# A fitted model's guesses for possibly hypothetical materials (not first-principles results)

Formula	Space group	Functional	Ratio of absorption cross-section to particle volume for a small sphere suspended in water at wavelengths of 400 to 700 nm [μm²/μm³]
monoclinic As3 Ti2 Zr2	C2/m, #12	ML-r2SCAN	15
monoclinic Nb2 Sc2 Ti5	C2/m, #12	ML-r2SCAN	15
orthorhombic Ga2 Ni1	Pmm2, #25	ML-r2SCAN	14
orthorhombic Ca3 In4 Ni4	Immm, #71	ML-r2SCAN	21
cubic Pd1 W7	Fm-3m, #225	ML-r2SCAN	10
CoAg6Se4	I4/mmm	ML-r2SCAN	12
orthorhombic Mn1 Mo1 Se1 Te1	Pmmm, #47	ML-r2SCAN	11
Sc6MgCr2	Immm	ML-r2SCAN	21